According to ML-r2SCAN+rVV10, monoclinic Al2Se2Te in C2/m has a predicted change in band gap per unit volumetric strain of 1.4 eV. At the ML-DFT (r2SCAN) level, CsK3Ag4Sn2S8 in Fddd shows a phonon free energy Fph(200 K) of -7 meV/atom. According to ML-DFT (r2SCAN), rhombohedral BaCa2MgZn4 in R-3m has a Poisson's ratio of 0.29. According to ML-DFT (r2SCAN), orthorhombic La4AlGe8 in Pmm2 has a resistivity × MFP along the best axis of 19 ×10⁻¹⁶ Ω m². According to ML-DFT (r2SCAN), orthorhombic Al12RuIn3 in Pmmm has a minimum Drude plasma frequency over polarization directions of 4.6 eV. According to ML-r2SCAN+rVV10, P63/mmc BaNiO3(11-20) on Cmcm BaCu4S3(011) has a shortest distance across the interface of 1.9 Å. According to ML-DFT (r2SCAN), monoclinic La2Pt2GaGe3 in Cm has an elastic constant C12 of 68 GPa. According to ML-r2SCAN+U, monoclinic SnFeNb4O12 in P2_1 has a pressure derivative of the band gap of -24 meV/GPa. According to ML-r2SCAN+rVV10 shifted to the HSE06 gap, monoclinic N20H22F4O6Se2 in C2 has a Vd of 36. At the ML-DFT (r2SCAN) level, tetragonal VMnIrGa in I-4m2 shows a modulus of elasticity in tension of 188 GPa. According to ML-r2SCAN+rVV10 shifted to the HSE06 gap, triclinic ordered Y7Te0.75Se5.25As3 in P1 has a coefficient of direct absorption for 589 nm light of 5 per μm. At the ML-r2SCAN+rVV10 level, tetragonal Pt3IrTe in I4/mmm shows a magnetization M of 0.00 μ_B/atom. At the ML-DFT (r2SCAN) level, orthorhombic In4Ni3AsRh2 in Immm (remark: probably metallic, and in good metals electrons carry most of the heat) shows a minimum lattice thermal conductivity of 0.77 W m⁻¹ K⁻¹. According to ML-DFT (r2SCAN), Sc2Mg3Ge3 in P63/mcm has a magnetization M of 0.00 μ_B/atom. According to ML-DFT (r2SCAN), tetragonal V5RhGa2 in P-4m2 has a worst-axis resistivity scaling figure of merit ρ0 × λ of 21 ×10⁻¹⁶ Ω m². At the ML-DFT (r2SCAN) level, Ba3Sr2Ta2Pd10Pt12 in P2/m shows a worst-axis resistivity scaling figure of merit ρ0 × λ of 42 ×10⁻¹⁶ Ω m².